Values estimated by a neural network for real and hypothetical materials.

Compound, Theory, Remark, Result
"Na0.5Ag0.5NbO3/PbSn0.5Ti0.5O3 heterojunction, (001) orientation, at the in-plane lattice constant of BaSn0.25Ti0.75O3", an ML model of a dielectric-dependent hybrid+SOC, this method failed a lab check, ΔEv (Na0.5Ag0.5NbO3 relative to PbSn0.5Ti0.5O3) -0.25 eV
"SrSn0.75Ge0.25O3/KTaO3 heterojunction, (001) orientation, at the in-plane lattice constant of LaIn0.5Lu0.5O3", an ML model of a dielectric-dependent hybrid+SOC, this method failed a lab check, ΔEv (SrSn0.75Ge0.25O3 relative to KTaO3) -0.30 eV
"Sr0.5Ca0.5TiO3/K0.5Ag0.5SbO3 heterojunction, (001) orientation, at the in-plane lattice constant of CaTiO3", an ML model of a dielectric-dependent hybrid+SOC, this method failed a lab check, ΔEv (Sr0.5Ca0.5TiO3 relative to K0.5Ag0.5SbO3) -0.38 eV
"PbZr0.25Sn0.75O3/AgNb0.25Sb0.75O3 heterojunction, (001) orientation, at the in-plane lattice constant of PbZrO3", an ML model of a dielectric-dependent hybrid+SOC, this method failed a lab check, ΔEv (PbZr0.25Sn0.75O3 relative to AgNb0.25Sb0.75O3) 0.04 eV
"BaZr0.5Ti0.5O3/BiAl0.5Y0.5O3 heterojunction, (001) orientation, at the in-plane lattice constant of PbHf0.25Zr0.75O3", an ML model of a dielectric-dependent hybrid+SOC, this method failed a lab check, ΔEv (BaZr0.5Ti0.5O3 relative to BiAl0.5Y0.5O3) -0.50 eV
"Na0.5Ag0.5NbO3/PbTiO3 heterojunction, (001) orientation, at the in-plane lattice constant of K0.5Ag0.5NbO3", an ML model of a dielectric-dependent hybrid+SOC, this method failed a lab check, ΔEv (Na0.5Ag0.5NbO3 relative to PbTiO3) -0.54 eV
BiScO3/YGa0.25Lu0.75O3 on BiSc0.5In0.5O3(001), an ML model of a dielectric-dependent hybrid+SOC, this method failed a lab check, ΔEv (BiScO3 relative to YGa0.25Lu0.75O3) 0.42 eV
"Ba0.5Sr0.5TiO3/LaScO3 heterojunction, (001) orientation, at the in-plane lattice constant of NdGaO3", an ML model of a dielectric-dependent hybrid+SOC, this method failed a lab check, ΔEv (Ba0.5Sr0.5TiO3 relative to LaScO3) 0.18 eV
"β-(Al0.75Ga0.25)2O3/β-Ga2O3 heterojunction, (010) orientation, at the in-plane lattice constant of β-Ga2O3", an ML model of a dielectric-dependent hybrid+SOC, this method failed a lab check, ΔEv (β-Al1.5Ga0.5O3 relative to β-Ga2O3) -0.12 eV
"La0.5Bi0.5AlO3/SrTiO3 heterojunction, (001) orientation, at the in-plane lattice constant of LSAT", an ML model of a dielectric-dependent hybrid+SOC, this method failed a lab check, ΔEv (La0.5Bi0.5AlO3 relative to SrTiO3) 0.01 eV
"LaSc0.5In0.5O3/PbHf0.25Sn0.75O3 heterojunction, (001) orientation, at the in-plane lattice constant of PbHfO3", an ML model of a dielectric-dependent hybrid+SOC, this method failed a lab check, ΔEv (LaSc0.5In0.5O3 relative to PbHf0.25Sn0.75O3) -0.60 eV
"β-Al0.75In0.25GaO3/β-Al0.75In0.5Ga0.75O3 heterojunction, (010) orientation, at the in-plane lattice constant of β-Al0.75Ga1.25O3", an ML model of a dielectric-dependent hybrid+SOC, this method failed a lab check, ΔEv (β-Al0.75In0.25GaO3 relative to β-Al0.75In0.5Ga0.75O3) -0.05 eV
"PbHfO3/KTa0.5Nb0.5O3 heterojunction, (001) orientation, at the in-plane lattice constant of SrTiO3", an ML model of a dielectric-dependent hybrid+SOC, this method failed a lab check, ΔEv (PbHfO3 relative to KTa0.5Nb0.5O3) 1.02 eV
"La0.5Y0.5Al0.75Sc0.25O3/YGa0.25Lu0.75O3 heterojunction, (001) orientation, at the in-plane lattice constant of YGa0.25Lu0.75O3", an ML model of a dielectric-dependent hybrid+SOC, this method failed a lab check, ΔEv (La0.5Y0.5Al0.75Sc0.25O3 relative to YGa0.25Lu0.75O3) -0.39 eV
"β-Al0.5In0.25Ga1.25O3/β-Al1.25In0.5Ga0.25O3 heterojunction, (001) orientation, at the in-plane lattice constant of β-Al1.25In0.25Ga0.5O3", an ML model of a dielectric-dependent hybrid+SOC, this method failed a lab check, ΔEv (β-Al0.5In0.25Ga1.25O3 relative to β-Al1.25In0.5Ga0.25O3) 0.15 eV
"Ba0.5Pb0.5TiO3/SrZr0.75Sn0.25O3 heterojunction, (001) orientation, at the in-plane lattice constant of PbHfO3", an ML model of a dielectric-dependent hybrid+SOC, this method failed a lab check, ΔEv (Ba0.5Pb0.5TiO3 relative to SrZr0.75Sn0.25O3) 1.35 eV